Machine-learning estimates, not calculations

crystal  space group  system  functional  migration barrier [eV]
zincblende boron monoarsenide  -  germanium interstitial migration, q = +2  surrogate r2SCAN  1.91
Sc2O3  Ia-3  vanadium migration by the interstitial mechanism, bixbyite, charge +2  ML-predicted r2SCAN  2.33
SiC  P63mc  O migration by the vacancy mechanism, 4H, on Si's site, paired with a vacancy of Si, charge +2  surrogate r2SCAN  7.19
zincblende indium monophosphide  -  potassium–vacancy pair moving on the indium sublattice, q = -5  surrogate r2SCAN  2.08
wurtzite beryllium monoxide  -  zirconium–vacancy pair moving on the beryllium sublattice, q = 0  surrogate HSE06  2.5
diamond-cubic germanium  -  silver interstitial migration, q = 0  estimated HSE06  0.33
zincblende aluminium arsenide  -  tellurium interstitial migration, q = +2  surrogate r2SCAN  1.39
wurtzite zinc monoxide  -  ruthenium interstitial migration, q = +4  estimated HSE06  1.57
zincblende zinc monosulfide  -  hafnium–vacancy pair moving on the zinc sublattice, q = -2  ML-estimated r2SCAN  1.66
hcp titanium  -  cadmium–vacancy pair moving on the titanium sublattice  surrogate r2SCAN  0.81
La2O3  P-3m1  Pd migration by the interstitial mechanism, hexagonal, charge 0  surrogate HSE06  0.69
fcc gold  -  carbon–vacancy pair moving on the gold sublattice  surrogate r2SCAN  0.68
bulk 2H-tungsten(IV) selenide  -  germanium interstitial migration, q = +2  ML-estimated HSE06  1.23
tetragonal zirconium(IV) oxide  -  manganese interstitial migration, q = +2  ML-estimated HSE06  2.15
MgO  Fm-3m  Fe migration by the vacancy mechanism, rock-salt, on Mg's site, paired with a vacancy of Mg, charge 0  ML-r2SCAN  2.62
zincblende zinc monoselenide  -  phosphorus–vacancy pair moving on the selenium sublattice, q = +1  estimated r2SCAN  1.7